Rough figures, taken from calculations and perturbed at random.

In the case of Bi migration by the vacancy mechanism in SiC (P63mc, 4H, on Si's site, paired with a vacancy of Si, charge -2, unpaired electrons: 1), the upper bound on the migration barrier (in all three dimensions) from approximate r²SCAN is 4.57 eV.
The upper bound on the migration barrier (in all three dimensions) that approximate r²SCAN assigns to Si migration by the interstitial mechanism in HfO2 (Pca21, polar orthorhombic, charge +4) is 3.67 eV.
At the approximate r²SCAN level, the upper bound on the migration barrier (in all three dimensions) for interstitial Cu (Cuᵢ) diffusion in ordered zinc-blende InGaAs₂ (charge state +1) (remark: The lowest form's or the saddle's largest moves, in the smaller cell and then in HSE06, add up to over 0.8 Å, so HSE06's value is less sure) is about 0.39 eV.
The approximate r²SCAN value of the upper bound on the migration barrier (in all three dimensions) for interstitial Cr (Crᵢ) diffusion in θ-Al₂O₃ (charge state 0, unpaired electrons: 4) is about 2.69 eV.
